Neural-network predictions for known or invented materials:

Ga7CoAs8 (F-43m)
functional: ML-r²SCAN
electron polaron binding energy Ep: 9 meV

Ga4Sc2Zr3 (C2/m, monoclinic)
functional: ML-r²SCAN
elastic modulus: 142 GPa